These notes report only estimates from a machine-learned model of what the named methods would give, not calculations or measurements. Some random noise has been added.

In the case of Pt replacing Ge next to Co in an interstitial position (Pt_Ge–Co_i) in zinc-blende SiGe (ordered alloy), the complex binding energy for neutral defects (> 0 is attractive) from surrogate HSE06 is 1.6 eV.
With the surrogate r²SCAN functional, the segregation energy per dopant atom for bismuth on a host lattice site sitting between the BaGe6 film and the Si(100) surface (remark: an idealized interface) works out to -2.0 eV.
Next is a single palladium interstitial at the junction of Cu and Ge(110) (remark: an idealized interface), where surrogate r²SCAN puts the segregation energy (dopant energy at the best interface site minus that inside the semiconductor) at about -1.6 eV.
In this work, the work of separation (relaxed, with the impurity staying on whichever surface gives the lower energy) for the Na(110)/B-terminated TiB2(0001) junction incorporating 2.8e14 atoms/cm² of fluorine (remark: this method has passed no lab check, and failed one on pairs that react) at the surrogate r²SCAN+rVV10 level is 2.1 J/m².
Turning to the Rh(111)/ThO2(111) interface after the addition of hydrogen impurities at 9.2e14 cm⁻² (remark: this method failed a lab check: a work of adhesion's change between two substrates), the surrogate r²SCAN+rVV10 work of separation after relaxation amounts to 0.76 J/m².
Surrogate HSE06 | F on O's site next to Sr on Al's site in α-Al2O3 (R-3c) | binding energy (positive if they attract) (between neutral defects) | 7.22 eV
The surrogate r²SCAN functional places the segregation energy (final minus initial energy as the dopant leaves the semiconductor interior for the best interface site) for the Au_i defect at the interface that Si(110) forms with Mg (remark: an idealized interface) at about -3.6 eV.
Modelling a pair made of a Sc interstitial defect and Te at the O position in HfZrO$_{4}$ (hafnium zirconate) (Pc, no. 7, atomically ordered alloy) with surrogate HSE06, one finds that the binding energy E$_{b}$ for neutral pair from neutral constituents (energy cost of separating the pair) is 0.2 eV.
At the surrogate HSE06 level, the E_bind for neutral pair from neutral constituents (positive if bound) for a W–Al defect pair (W_i–Al_i) in alpha-Al2O3 (No. 167) is -0.46 eV.
Modelling Cl in an interstitial position adjacent to N in an interstitial position in germanium with surrogate HSE06, one finds that the pair binding energy for neutral pair from neutral constituents (> 0 is attractive) is about 1.21 eV.
